Machine-learning estimates for materials that may not exist (not simulated directly).

With ML-DFT (r2SCAN), we obtain for Sr3Nb in No. 44 a Drude plasma frequency of 2.00 eV.
Calculations on Y2Zn16Al in R3m with ML-DFT (r2SCAN) yield a Drude plasma frequency of 4.29 eV.
Calculations on Ti13Ge3 in No. 25 with ML-DFT (r2SCAN) yield a Drude plasma frequency of 1.63 eV.
Calculations on La5CuZn4 in P4/mmm with ML-DFT (r2SCAN) yield a Drude plasma frequency of 3.87 eV.
Calculations on KY6In2Os2O7 in No. 62 with ML-DFT (r2SCAN) yield a Drude plasma frequency of 2.23 eV.
Calculations on IrAu2Zn8 in No. 71 with ML-DFT (r2SCAN) yield a Drude plasma frequency of 5.53 eV.
With ML-DFT (r2SCAN), we obtain for MgMoGe in No. 129 a Drude plasma frequency of 3.45 eV.
With ML-DFT (r2SCAN), we obtain for Ni8Sn3 in No. 12 a Drude plasma frequency of 3.88 eV.
With ML-DFT (r2SCAN), we obtain for La2Si18Os3Pd3 in No. 204 a Drude plasma frequency of 2.40 eV.
With ML-DFT (r2SCAN), we obtain for Ca6In2N in No. 225 a Drude plasma frequency of 3.16 eV.
With ML-DFT (r2SCAN), we obtain for Ca3Ti2In2Ga6Ir4 in No. 139 a Drude plasma frequency of 3.16 eV.
With ML-r2SCAN+rVV10, we obtain for Cd3La3SrTe8 in No. 107 a Drude plasma frequency of 2.17 eV.